Estimated by a model fitted to DFT

With ML-predicted hybrid DFT (HSE06), we obtain for an In atom occupying a Zr lattice site next to a vanadium interstitial in monoclinic ZrO2 [P21/c, no. 14] (remark: shallow levels aren't counted) a transition level above valence band (+1/0) of 3.46 eV.